{"compound": "TlLaTe₂", "space_group": "Cm, No. 8", "system": "temperature: 300", "method": "ML-DFT-r2SCAN", "direction-averaged phonon thermal conductivity of the isotopically pure crystal at 300 K from the Boltzmann transport equation with r2SCAN [W/(m K)]": 0.82}